| Compound | Space group | System | Functional | Remark | Result |
|---|---|---|---|---|---|
| melt-quenched amorphous Ta₂O₅-Ga₂O₃-SrO (molar ratio 32.2:33.1:34.7) | - | - | ML-r2SCAN | a learned potential made the glass | formation energy per atom -2.80 eV atom⁻¹ |
| BeIn₂Se₄ | I4̄2m | - | ML-r²SCAN+rVV10 | - | modulus of rigidity (G) 22.7 GPa |
| HfN₈TiZr₄ | Pca2₁ | - | ML-r2SCAN | - | electron band mass 0.57 m₀ |
| In2Ni8Pd | C2/m | - | ML-r2SCAN | - | predicted bandgap 0.00 eV |
| Ag₅MgZn₄(210) slab | P4/mmm | - | ML-r2SCAN | - | electron work function 4.23 eV |
| Cd₂O₃Sr | Immm | Ce(Sr) center | ML-HSE06 | further charges may be stable | (+/0) defect level above the top of the valence band 1.82 eV |
| Ca3TaN3 | Cmcm | - | ML-DD-r²SCANH | - | predicted bandgap 1.50 eV |
| sulvanite-type copper vanadium selenide | - | - | ML-HSE06 with spin-orbit coupling | - | predicted bandgap 1.64 eV |
| trigonal ZrTe₂(0001) on hexagonal GaN(112̄0), coincidence cell 2 | - | - | ML-r²SCAN+rVV10 with HSE06 band edges | this method failed a lab check | ΦBn 1.87 eV |
| hexagonal Co(0001)/antifluorite Mg₂Si(111) stack | - | - | ML-r²SCAN+rVV10 | this method failed a lab check | work of interfacial separation 1.94 J/m^2 |
| SiTe₃(010) slab | Pnma | - | ML-PBEsol | - | electron work function 4.67 eV |
| β-Al1.5In0.25Ga0.25O3/β-AlIn0.5Ga0.5O3 on β-AlGaO3(−201) | - | - | an ML model of a dielectric-dependent hybrid + spin-orbit coupling | this method failed a lab check | VBO (β-Al₁.₅In₀.₂₅Ga₀.₂₅O₃ relative to β-AlIn₀.₅Ga₀.₅O₃) -0.45 eV |
| Ce2HfSe5 | Pnma | - | ML-HSE06 | - | electronic contribution to the dielectric constant 8.4 |
| Ca₃Sb₃Sc(001) slab | Pnma | from the bulk band edges | ML-HSE06 | - | VBM depth below vacuum 3.36 eV |
| titanium (Ti) | P6₃/mmc | dilute Hf solute | ML-r2SCAN | - | solution energy relative to the elemental solute 0.19 eV |
| PtSn(011) slab | Pnma | - | ML-RPBE | - | E_ads(H) from RPBE -0.02 eV |
| Al₂Ba₂Be₂O₇(0001) slab | P312 | - | ML-r²SCAN+U | - | surface energy per unit area 1.05 J/m^2 |
| B₆Ba₃Ca₂N₁₂Na₂Sr₃(101̄1) slab | R3̄m | - | ML-r2SCAN | - | surface energy per unit area 0.97 J/m^2 |
| NaPd2 | P63/mmc | (0001) surface | ML-r2SCAN | - | electron work function 3.00 eV |
| cubic GaSb(110)/half-Heusler ThNiSn(110) stack | - | - | ML-r²SCAN+rVV10 | this method failed a lab check | work of interfacial separation 1.95 J/m^2 |
| Pm-3m Ba3SnO(100) on Pcca BiGaO3(001) | - | - | ML-r²SCAN+rVV10 with HSE06 band edges | this method failed a lab check | ΦBn 0.35 eV |
| Ga₀.₅In₀.₅As/CdSe₀.₃₇₅S₀.₆₂₅ heterojunction, coherently strained to (001)-oriented InP | - | - | ML-HSE06 + spin-orbit coupling | this method failed a lab check | CBO (CdS₀.₆₂₅Se₀.₃₇₅ relative to In₀.₅Ga₀.₅As) 0.01 eV |
| Hg₂SeTe(112̄3) slab | R3m | - | ML-r²SCAN+rVV10 | - | surface energy per unit area 0.29 J/m^2 |
| Zr3Si5Ge2O20 | P21 | - | ML-HSE06 with spin-orbit coupling where it matters, over all directions | - | electron band mass 4.1 m₀ |